Estimates, from a fitted model

# ML-estimated Debye θ [kelvin]
Mg₂Os₂O₇ | 540
Li₆W₆Al | 312
Hf₆CoB₂ | 306
Ag(NiSe)2 | 220
SrMg0.6Ga1.4 | 271
NiPBiO (No. 129) | 213
Hf₃SiGe₄ | 350